Surrogate-model predictions

Compound	Functional	Work of separation [J m-2]
Pbcn W2C(101) on I4/mcm Ni2B(110)	ML-predicted r²SCAN+rVV10	4.89
Pa-3 SrN2O6(110) on F-43m AlP(110)	ML-predicted r²SCAN+rVV10	0.57
F-43m ErAuSn(110) with a R-3m RbLaO2(0001) overlayer	ML-predicted r²SCAN+rVV10	0.42
Pnma HfSi(001) on Pm-3m HfIr3(100)	ML-predicted r²SCAN+rVV10	5.55